Estimates, from a fitted model

ML-estimated static dielectric constant
Hf₀.₂₅Ti₀.₂₄₂₅Zr₀.₂₅Sn₀.₂₅Cr₀.₀₀₇₅O₂: 27.7
MgEu2SnS6: 15.4
IOSm [P4/nmm]: 11.9
Ta₂MgMnO₈: 22.7
CuO₃: 7.5
Zn₄Ga₆O₁₃: 9.9
KEu₅H₂O₉: 15.5
BaNaBi₅O₉: 29.9
FeHo₃O₆: 14.6